Machine-learning estimates, not calculations

bcc W (111) on cubic LaB<sub>6</sub> (111) | ML-r2SCAN+rVV10 | work of separation 3.13 J/m²
D03 Fe<sub>3</sub>Al (100) on cubic CoSi (100) | ML-r2SCAN+rVV10 | work of separation 4.07 J/m²
Pnma YAlO3(110) on P63mc BeO(10-10) | ML-r2SCAN+rVV10 | work of separation 1.4 J/m²
marcasite-type CuSe<sub>2</sub> (010) on trigonal AgScSe<sub>2</sub> (0001) | ML-r2SCAN+rVV10 (remark: this method failed a lab check: work of separation) | work of separation 0.75 J/m²
Sr (001) coating on CaCO<sub>3</sub> (10−14) | ML-r2SCAN+rVV10 (remark: this method failed a lab check: a work of adhesion's change between two substrates) | work of separation 0.54 J/m²
I41/amd GdVO4(110) on P4/mbm RbAlF4(100) | ML-r2SCAN+rVV10 | work of separation 0.98 J/m²
orthorhombic GaO<sub>2</sub>H (100) on cubic CdSe (110) | ML-r2SCAN+rVV10 | work of separation 0.56 J/m²
cubic RbF (100) on orthorhombic Sc<sub>2</sub>Te<sub>3</sub> (001) | ML-r2SCAN+rVV10 | work of separation 0.64 J/m²
cubic ZrRh<sub>3</sub> (110) on monoclinic Pt<sub>3</sub>Si (10-1) | ML-r2SCAN+rVV10 | work of separation 4.7 J/m²
orthorhombic TiSi (110) on hexagonal Ti<sub>5</sub>Si<sub>3</sub> (10-10) | ML-r2SCAN+rVV10 | work of separation 4.32 J/m²
B2 ErMg (111) on trigonal ZrS<sub>2</sub> (0001) | ML-r2SCAN+rVV10 (remark: this method failed a lab check: work of separation) | work of separation 2.22 J/m²
cubic MgTe<sub>2</sub> (100) on orthorhombic CsCuO (100) | ML-r2SCAN+rVV10 | work of separation 0.46 J/m²
Cu (001) coating on Mo-terminated SrMoO<sub>3</sub> (001) | ML-r2SCAN+rVV10 (remark: this method has passed no lab check, and failed one on pairs that react) | work of separation 1.7 J/m²
tetragonal InGaP<sub>2</sub> (100) [zincblende (110)] on rock-salt MgO (100) | ML-r2SCAN+rVV10 | work of separation 0.42 J/m²
hexagonal NbAu<sub>2</sub> (10-10) on tetragonal V<sub>3</sub>B<sub>2</sub> (110) | ML-r2SCAN+rVV10 | work of separation 5.29 J/m²
orthorhombic ZrSi (010) on tetragonal Cu<sub>2</sub>HgSiTe<sub>4</sub> (110) | ML-r2SCAN+rVV10 (remark: this method failed a lab check: work of separation) | work of separation 0.97 J/m²
rhombohedral NaLuS<sub>2</sub> (0001) on cubic Na<sub>2</sub>S (111) | ML-r2SCAN+rVV10 | work of separation 0.66 J/m²
R-3m B(11-20) on I41/a CaZnF4(001) | ML-r2SCAN+rVV10 | work of separation 1.45 J/m²
P21/c TaON(100) on I-42d CuBS2(101) | ML-r2SCAN+rVV10 | work of separation 0.77 J/m²
P21/m Pt6Si5(001) on P21/m MoTe2(001) | ML-r2SCAN+rVV10 | work of separation 1.31 J/m²
hexagonal NbN (10-10) on PbFCl-type CaHBr (001) | ML-r2SCAN+rVV10 (remark: this method failed a lab check: work of separation) | work of separation 0.24 J/m²
tetragonal Mo<sub>5</sub>Si<sub>3</sub> (101) on oP<sub>10</sub>-CrB<sub>4</sub> (001) | ML-r2SCAN+rVV10 | work of separation 4.61 J/m²
cubic YbHg (100) on cubic LaZn (110) | ML-r2SCAN+rVV10 | work of separation 2 J/m²
orthorhombic Nb<sub>2</sub>C (100) on orthorhombic RuB<sub>2</sub> (100) | ML-r2SCAN+rVV10 | work of separation 3.69 J/m²
orthorhombic Cu<sub>2</sub>GeTe<sub>3</sub> (121) on fcc Pd (100) | ML-r2SCAN+rVV10 | work of separation 2.76 J/m²
tetragonal Zr<sub>2</sub>Ni (110) on cubic TaIr<sub>3</sub> (100) | ML-r2SCAN+rVV10 | work of separation 5.69 J/m²
orthorhombic VB (111) on hexagonal Mn<sub>5</sub>Ge<sub>3</sub> (10-10) | ML-r2SCAN+rVV10 | work of separation 3.34 J/m²
bcc Ta (100) on monoclinic MgWO<sub>4</sub> (110) | ML-r2SCAN+rVV10 (remark: this method failed a lab check: work of separation) | work of separation 1.99 J/m²
In(101) on LiYF4(112) (scheelite structure) | ML-r2SCAN+rVV10 (remark: this method failed a lab check: a work of adhesion's change between two substrates) | work of separation 0.27 J/m²
cubic ScSb (100) on fcc Pb (111) | ML-r2SCAN+rVV10 | work of separation 0.81 J/m²
cubic Ir (100) on orthorhombic Cu<sub>2</sub>SnTe<sub>3</sub> (010) | ML-r2SCAN+rVV10 | work of separation 2.58 J/m²
hexagonal Zr (0001) on cubic Fe<sub>4</sub>N (111) | ML-r2SCAN+rVV10 | work of separation 4.75 J/m²